Surrogate-model predictions

formula, theory, remark, work of separation per unit area [J/m^2]
Ta (110)/ZrOS (110) stack, surrogate r2SCAN+rVV10, this method failed a lab check: work of separation, 2.64
TaN (10-10) [P-6m2]/NiB (111) stack, surrogate r2SCAN+rVV10, -, 1.64
YPt3 (100)/Pt2Si (112) stack, surrogate r2SCAN+rVV10, -, 3.41
Co2AlSi2 (0001)/LiF (100) stack, surrogate r2SCAN+rVV10, this method failed a lab check: work of separation, 0.31
β-Co (110)/Li2CN2 (101) stack, surrogate r2SCAN+rVV10, this method failed a lab check: work of separation, 0.84
Au (100)/Ba5Ta4O15 (0001) stack, surrogate r2SCAN+rVV10, this method failed a lab check: work of separation, 0.58
Pd (100)/ScF3 (100) stack, surrogate r2SCAN+rVV10, this method failed a lab check: work of separation, 0.55
TeO3 (11-20)/t-HfO2 (100) stack, surrogate r2SCAN+rVV10, -, 1.83